Machine-learning estimates, not calculations

ferroelectric orthorhombic hafnium oxide, N_O-N_O complex
functional: ML-hybrid DFT (HSE06)
binding energy (positive if they attract) (N_O(-1) + N_O(-1) → N_O–N_O(-2)): -0.22 eV

cubic cadmium telluride, Be_i-Si_Cd complex
functional: ML-predicted hybrid DFT (HSE06)
binding energy (positive if they attract) (between neutral defects): 0.76 eV

B1 magnesium oxide, Li_Mg-La_Mg complex
functional: ML-estimated hybrid DFT (HSE06)
binding energy (positive if they attract) (La_Mg(+1) + Li_Mg(0) → La_Mg–Li_Mg(+1)): 0.31 eV

alpha-Al2O3 (R-3c), Ca on Al's site next to interstitial Mn
functional: surrogate hybrid DFT (HSE06)
binding energy (positive if they attract) (between neutral defects): 5.16 eV

m-zirconia, C_i-Sc_Zr complex
functional: ML-hybrid DFT (HSE06)
binding energy (positive if they attract) (Fermi level at the conduction band's bottom): -0.24 eV

ceria (CeO2), Se_O-F_O complex
functional: ML-estimated hybrid DFT (HSE06)
binding energy (positive if they attract) (F_O(+1) + Se_O(+2) → F_O–Se_O(+3)): 0.04 eV

rhombohedral lanthanum aluminate (R-3c), V_Al-Ta_Al complex
functional: ML-estimated hybrid DFT (HSE06)
binding energy (positive if they attract) (between neutral defects): 7.89 eV

beta-gallium oxide, Zr_Ga-Lu_Ga complex
functional: ML-predicted hybrid DFT (HSE06)
binding energy (positive if they attract) (Fermi level at mid-gap): 0.06 eV

wurtzite GaN (P63mc), S on N's site next to a vacancy of N
functional: estimated hybrid DFT (HSE06)
binding energy (positive if they attract) (between neutral defects): 1.04 eV

alpha-quartz SiO2 (P3221), Zn on Si's site next to a vacancy of Si
functional: surrogate hybrid DFT (HSE06)
binding energy (positive if they attract) (Zn_Si(-1) + v_Si(0) → Zn_Si–v_Si(-1)): 2.15 eV

silicon-I, Na_i-H_Si complex
functional: surrogate hybrid DFT (HSE06)
binding energy (positive if they attract) (H_Si(-1) + Na_i(+1) + e⁻ → H_Si–Na_i(-1)): 0.57 eV

wurtzite zinc oxide (P63mc), Si_Zn-Cl_O complex
functional: surrogate hybrid DFT (HSE06)
binding energy (positive if they attract) (between neutral defects): -1.72 eV

monoclinic IGZO (InGaZnO4) (P2/m), V_Ga-Ca_Zn complex, an ordered alloy
functional: surrogate hybrid DFT (HSE06)
binding energy (positive if they attract) (Ca_Zn(0) + v_Ga(0) → Ca_Zn–v_Ga(0)): 0.58 eV

zinc blende gallium arsenide, Zr_Ga-N_As complex
functional: ML-hybrid DFT (HSE06)
binding energy (positive if they attract) (Fermi level at mid-gap): 0.27 eV

α-SnO (P4/nmm), In on Sn's site next to S on O's site
functional: ML-hybrid DFT (HSE06)
binding energy (positive if they attract) (Fermi level at mid-gap): 0.01 eV

gallium antimonide-I, Br_Sb-Ag_Ga complex
functional: ML-hybrid DFT (HSE06)
binding energy (positive if they attract) (Ag_Ga(-2) + Br_Sb(+2) → Ag_Ga–Br_Sb(0)): 1.41 eV

diamond-cubic germanium (Fd-3m), F_i-Lu_Ge complex
functional: ML-estimated hybrid DFT (HSE06)
binding energy (positive if they attract) (Lu_Ge(-1) + F_i(+1) → Lu_Ge–F_i(0)): 1.06 eV

4H-silicon carbide (P63mc), interstitial Cr adjacent to vanadium on the Si site
functional: ML-estimated hybrid DFT (HSE06)
binding energy (positive if they attract) (vanadium_Si(+1) + Cr_i(+1) → vanadium_Si–Cr_i(+2)): 0.79 eV

hexagonal boron nitride, V_N-N_B complex
functional: ML-hybrid DFT (HSE06)
binding energy (positive if they attract) (N_B(-1) + v_N(-1) → N_B–v_N(-2)): 3.25 eV

2H-aluminum nitride, Fe_Al-B_Al complex
functional: ML-predicted hybrid DFT (HSE06)
binding energy (positive if they attract) (B_Al(0) + Fe_Al(0) → B_Al–Fe_Al(0)): 0.15 eV

monoclinic ordered Hf0.5Zr0.5O2 (Pc), Fe_Hf-Fe_Hf complex, an ordered alloy
functional: ML-hybrid DFT (HSE06)
binding energy (positive if they attract) (Fe_Hf(0) + Fe_Hf(0) → Fe_Hf–Fe_Hf(0)): 0.2 eV

hafnon (hafnium silicate), Ta_Hf-Sr_Si complex
functional: ML-estimated hybrid DFT (HSE06)
binding energy (positive if they attract) (Sr_Si(0) + Ta_Hf(+1) → Sr_Si–Ta_Hf(+1)): 0.74 eV

tetragonal SrTiO3, K on Ti's site next to interstitial Cu
functional: estimated hybrid DFT (HSE06)
binding energy (positive if they attract) (K_Ti(+1) + Cu_i(+2) → K_Ti–Cu_i(+3)): 0 eV

beta-Si3N4 (P63/m), As on Si's site next to Nb on Si's site
functional: ML-estimated hybrid DFT (HSE06)
binding energy (positive if they attract) (Fermi level at mid-gap): 0.21 eV

molybdenite (molybdenum disulfide) (P63/mmc), Zn_Mo-Lu_Mo complex
functional: ML-estimated hybrid DFT (HSE06)
binding energy (positive if they attract) (Lu_Mo(-1) + Zn_Mo(0) + h⁺ → Lu_Mo–Zn_Mo(0)): 0.67 eV

rutile TiO2 (P42/mnm), N on O's site next to Sr on Ti's site
functional: estimated hybrid DFT (HSE06)
binding energy (positive if they attract) (between neutral defects): 2.38 eV

zinc-blende ZnSe (F-43m), Si on Zn's site next to Te on Se's site
functional: ML-predicted hybrid DFT (HSE06)
binding energy (positive if they attract) (Si_Zn(0) + Te_Se(0) → Si_Zn–Te_Se(0)): 0.45 eV

CuAu-type In0.5Ga0.5As, Zr_In-N_As complex, an ordered alloy
functional: ML-predicted hybrid DFT (HSE06)
binding energy (positive if they attract) (Fermi level at mid-gap): 0.05 eV

tetragonal germanium dioxide, interstitial vanadium adjacent to N on the O site
functional: ML-predicted hybrid DFT (HSE06)
binding energy (positive if they attract) (N_O(0) + vanadium_i(+3) → N_O–vanadium_i(+3)): 0.45 eV

zinc blende ZnS (F-43m), Ge_Zn-Ge_Zn complex
functional: ML-estimated hybrid DFT (HSE06)
binding energy (positive if they attract) (Fermi level at mid-gap): 0.22 eV

cubic cuprous oxide (Cu2O) (Pn-3m), Zr_Cu-Zn_Cu complex
functional: ML-estimated hybrid DFT (HSE06)
binding energy (positive if they attract) (Zn_Cu(0) + Zr_Cu(0) → Zn_Cu–Zr_Cu(0)): 0.67 eV

cubic yttrium oxide (Ia-3), Ni_i-B_Y complex
functional: ML-hybrid DFT (HSE06)
binding energy (positive if they attract) (B_Y(0) + Ni_i(+2) → B_Y–Ni_i(+2)): 1.37 eV